Surrogate-model predictions

Formula	Functional	Interface separation energy [J/m^2]
Cmcm HfSi2(001) on Pm-3m Cu3Au(100)	surrogate r2SCAN+rVV10	3.4